Surrogate-model predictions

[ML-predicted r2SCAN+rVV10] Au(111)/TaGe2(0001): work of separation W_sep = 2.35 J/m2
[ML-predicted r2SCAN+rVV10] Bi(0001)/K2Se(111) (remark: this method failed a lab check: work of separation): work of separation W_sep = 0.24 J/m2
[ML-predicted r2SCAN+rVV10] CoPt(101)/Mg2Sn(111) (remark: this method failed a lab check: work of separation): work of separation W_sep = 2.21 J/m2
[ML-predicted r2SCAN+rVV10] NbSe2(0001)/Sm2O2Te(101) (remark: this method failed a lab check: work of separation): work of separation W_sep = 0.79 J/m2
[ML-predicted r2SCAN+rVV10] Nb5Se4(110)/MnPd(110): work of separation W_sep = 1.77 J/m2
[ML-predicted r2SCAN+rVV10] I41/a BaAu2O4(100) on I41/amd ThSiO4(110): work of separation W_sep = 1.91 J/m2
[ML-predicted r2SCAN+rVV10] Si(110)/Lu2WO6(001): work of separation W_sep = 1.9 J/m2
[ML-predicted r2SCAN+rVV10] Si(100)/BaMoO4(001): work of separation W_sep = 1.11 J/m2
[ML-predicted r2SCAN+rVV10] Ta2Ni(110)/As2Se3(010) (remark: this method failed a lab check: work of separation): work of separation W_sep = 3.16 J/m2
[ML-predicted r2SCAN+rVV10] Pm-3n V3Ge(111) on P63/mmc Os(0001): work of separation W_sep = 5.28 J/m2
[ML-predicted r2SCAN+rVV10] GdNbO4(010)/SrMoO4(112): work of separation W_sep = 1.05 J/m2
[ML-predicted r2SCAN+rVV10] Pm-3n W(100) on Pnma TiB(001): work of separation W_sep = 5.03 J/m2